Within ML-r²SCAN, NaAlCu<sub>8</sub>Si<sub>2</sub> (P-6m2) is found to have a bulk modulus K of 115 GPa.
the junction between Ge and In<sub>0.0625</sub>Al<sub>0.9375</sub>As<sub>0.3125</sub>P<sub>0.6875</sub>, coherently strained to (001)-oriented GaAs was studied in ML-HSE06+SOC (remark: this method failed a lab check), where its conduction-band offset (In<sub>0.0625</sub>Al<sub>0.9375</sub>As<sub>0.3125</sub>P<sub>0.6875</sub> minus Ge) equals -0.24 eV.
Within an ML model of a dielectric-dependent hybrid+SOC, AgTa0.75Sb0.25O3/SrZr0.5Hf0.5O3 on SrTiO3(001) (remark: this method failed a lab check) is found to have a valence-band offset (AgTa<sub>0.75</sub>Sb<sub>0.25</sub>O<sub>3</sub> minus SrZr<sub>0.5</sub>Hf<sub>0.5</sub>O<sub>3</sub>) of 0.88 eV.
an YIr<sub>2</sub>/Si(111) Schottky contact was studied in ML-r²SCAN, where its interfacial energy equals -0.34 J m⁻².